Machine-learning estimates for real and hypothetical materials (not calculations)

ML-DFT (r2SCAN) gives the (110) surface of PbZrO3 [I4/m] an energy of adsorption of OH (r²SCAN meta-GGA) of 1.62 eV. ML-RPBE gives the (103) facet of BiNd$_{3}$NiTe$_{5}$ [I4/mmm] a specific surface energy of 0.29 J/m^2. ML-DFT (r2SCAN) predicts that the (021) facet of Cu$_{3}$MgNi$_{2}$ [Pmm2] has an energy of adsorption of NH$_{3}$ (r²SCAN meta-GGA) of -0.98 eV. ML-r²SCAN+rVV10 predicts that BrGeInTe$_{2}$ [P321] has a formation enthalpy of -0.39 eV per atom. ML-r²SCAN+rVV10 predicts that Fe$_{2}$InK$_{3}$O$_{6}$ [C2/m] has a formation enthalpy of -1.77 eV per atom. ML-hybrid DFT (HSE06) predicts that Ni$_{2}$P$_{3}$S [C2/c] has a predicted E$_{gap}$ of 0.03 eV. ML-r²SCAN with HSE06's shift predicts that amorphous Ta16As24Se32Te28 (remark: a learned potential made the glass; this method failed a lab check) has a predicted optical gap E$_{opt}$ from Tauc extrapolation of 1.14 eV. ML-r²SCAN on a learned potential's paths predicts that Au vacancy (v$_{\mathrm{Au}}$) diffusion in Ag$_{2}$AuO$_{12}$TeV$_{4}$ [C2] (ion charge: 3, path: the easiest) has a migration barrier E$_{m}$ of 0.98 eV.